A fitted model's guesses for materials that may not exist

| Formula | Symmetry | System | Method | Remark | (1+/0) donor level above the valence band [eV] |
|---|---|---|---|---|---|
| ringwoodite (dimagnesium silicate) | - | fluorine dopant on an oxygen site (F$_\text{O}$) | ML-HSE06 | further charges may be stable | 5.70 |
| HfTi$_{3}$O$_{8}$ | P$\bar{1}$, No. 2 | hydrogen interstitial defect (H$_\text{i}$) | ML-r²SCAN with HSE06 band edges | further charges may be stable | 3.47 |
| magnesium methanide | Fm$\bar{3}$m, No. 225 | nickel dopant on a carbon site (Ni$_\text{C}$) | ML-HSE06 | further charges may be stable | 0.55 |
| DyMo$_{2}$SbO$_{9}$ | C2/c, No. 15 | missing oxygen atom (V$_\text{O}$) | ML-DD-RSH-CAM | further charges may be stable; 4f levels left out | 4.46 |
| Ca3AlN3 | P21/c | Ru on Ca's site | ML-DD-RSH-CAM | further charges may be stable | 2.15 |
| InAlN$_{2}$ | P$\bar{4}$, No. 81 | hydrogen interstitial defect (H$_\text{i}$) | ML-DD-RSH-CAM | further charges may be stable | 2.78 |
| Ca$_{3}$SiO | Imma, No. 74 | iridium dopant on a calcium site (Ir$_\text{Ca}$) | ML-HSE06 | further charges may be stable | 0.10 |
| SrY$_{2}$S$_{4}$ | Pnma, No. 62 | chlorine dopant on a sulfur site (Cl$_\text{S}$) | ML-HSE06 | further charges may be stable | 2.67 |
| Cu3VRb4 | P-43m | V on Cu's site | ML-r²SCAN+rVV10 with HSE06 band edges | further charges may be stable | 0.67 |
| HgZn$_{2}$Se$_{3}$ | Cc, No. 9 | lithium dopant on a zinc site (Li$_\text{Zn}$) | ML-HSE06 | further charges may be stable | 0.01 |
| Ba$_{3}$FeUSe$_{6}$ | R$\bar{3}$c, No. 167 | tantalum dopant on a uranium site (Ta$_\text{U}$) | ML-HSE06 | further charges may be stable | 1.10 |
| strontium gallate | Pna2$_{1}$, No. 33 | oxygen interstitial (O$_\text{i}$) | ML-HSE06 | further charges may be stable | 1.18 |
| Li3AlBi2 | Ibam, No. 72 | bismuth-on-lithium antisite defect | ML-HSE06 | further charges may be stable | 0.39 |
| CaZnSi$_{2}$O$_{6}$ | C2/c, No. 15 | nitrogen dopant on an oxygen site (N$_\text{O}$) | ML-r²SCAN with HSE06 band edges | further charges may be stable | 0.64 |
| LuVO4 | I41/a | Cr on Lu's site | ML-HSE06 | further charges may be stable | 0.67 |
| CdBeTe$_{2}$ | I$\bar{4}$2d, No. 122 | tellurium on the cadmium site (Te$_\text{Cd}$) | ML-DD-RSH-CAM | further charges may be stable | 0.61 |
| Cd4Se3S | Pmn21 | Eu on Cd's site | ML-r²SCAN+rVV10 with HSE06 band edges | further charges may be stable | 0.57 |
| SrZn5As4 | Pca21 | Mn on Zn's site | ML-HSE06 | further charges may be stable | 0.01 |
| Cr2Te4O11 | P21 | O vacancy | ML-HSE06 | further charges may be stable | 1.81 |
| zinc gallium oxide | Fd$\bar{3}$m, No. 227 | chlorine dopant on an oxygen site (Cl$_\text{O}$) | ML-r²SCAN with HSE06 band edges | further charges may be stable | 4.40 |
| Sr2InSbO6 | C2/m | interstitial In | ML-HSE06 | further charges may be stable | 3.52 |
| InSc$_{3}$N$_{4}$ | Cm, No. 8 | missing nitrogen atom (V$_\text{N}$) | ML-DD-RSH-CAM | further charges may be stable | 2.74 |
| ScZn$_{3}$BiO$_{7}$ | Cc, No. 9 | oxygen interstitial (O$_\text{i}$) | ML-r²SCAN with HSE06 band edges | further charges may be stable | 1.11 |
| La$_{2}$OS$_{2}$ | P2$_{1}$/c, No. 14 | lanthanum interstitial (La$_\text{i}$) | ML-HSE06 | further charges may be stable | 2.91 |
| Nb2Se9 | P-1 | Br on Se's site | ML-HSE06 | further charges may be stable | 0.22 |
| ScInTe$_{3}$ | Cmc2$_{1}$, No. 36 | fluorine dopant on a tellurium site (F$_\text{Te}$) | ML-HSE06 | further charges may be stable | 0.40 |
| BeZn$_{3}$Te$_{4}$ | P$\bar{4}$3m, No. 215 | tellurium interstitial (Te$_\text{i}$) | ML-HSE06 | further charges may be stable | 0.33 |
| AgCuS | Pnma | Sr on Ag's site | ML-r²SCAN with HSE06 band edges | further charges may be stable | 1.20 |
| RaMgAl$_{2}$In$_{2}$O$_{8}$ | P$\bar{1}$, No. 2 | radium interstitial (Ra$_\text{i}$) | ML-HSE06 | further charges may be stable | 3.98 |
| Sr3InRhO6 | R-3c | La on Sr's site | ML-HSE06 | further charges may be stable | 2.80 |
| C$_{8}$H$_{12}$CuN$_{6}$O$_{4}$ | P$\bar{1}$, No. 2 | chlorine dopant on an oxygen site (Cl$_\text{O}$) | ML-r²SCAN with HSE06 band edges | further charges may be stable | 1.51 |
| ZnSn$_{2}$O$_{5}$ | Cmcm, No. 63 | nickel dopant on an oxygen site (Ni$_\text{O}$) | ML-r²SCAN with HSE06 band edges | further charges may be stable | 2.34 |